According to ML-r²SCAN, Al2Sn2Sr3 (space group Immm) has a reflectance at 650 nm of 43 %.
At the ML-r²SCAN level, Os5ScY4 (space group P4/mmm) shows an interband contribution to ε_2 at 1.25 eV of 8.
According to ML-HSE, MgSn3Sr2Te6 (space group C2/m) has a predicted direct band gap of 1.3 eV.
At the ML-r²SCAN level, Ga4Mg2ScSr (space group R-3m) shows an interband contribution to ε_2 at 1.5 eV of 28.
At the ML-r²SCAN level, AcBiPd2RhSe2 (space group P4/mmm) shows a stiffness matrix element C12 of 70 GPa.
At the ML-r²SCAN level, Hf4RhBi (space group P4/mmm) shows a reflectance at 450 nm of 51 %.
According to ML-r2SCAN + SOC, Ac4Ho3LaO12 (space group R32) has a spin-splitting energy ΔE (VB) of 14.7 meV.
At the ML-r²SCAN level, GaNSc2Zr (space group P1) shows a hyperbolic window width of 0.00 eV.
At the ML-r2SCAN+rVV10 and r2SCAN level, BaAg2GeSe3S (space group Pnma) shows a hole–LO-phonon Fröhlich coupling α_h of 1.3.
At the ML-r2SCAN+rVV10 shifted to the HSE06 gap level, Ba2Br2S (space group Ibam) shows an optical constant n at 589 nm of 1.9.
At the ML-r²SCAN level, CuK4O12TaTi3 (space group P-31c) shows a predicted direct band gap of 1.4 eV.
At the ML-r²SCAN level, Cd4Ir5Sb4 (space group I4/m) shows a density ρ of 12 g/cc.
At the ML-r2SCAN+D4 level, Nb3Te4 (space group P6_3/m) shows a Young's modulus of elasticity of 97 GPa.
At the ML-r²SCAN level, BaFe3Hf4Te8 (space group Pmmm) shows a stiffness matrix element C11 of 95 GPa.
At the ML-r2SCAN shifted to the HSE06 gap level, As2BCs3In2O11 (space group R-3) shows a static electronic birefringence of 0.015.
According to ML-HSE, CdMnO4 (space group P2_1/c) has a R (below E_g) of 0.13.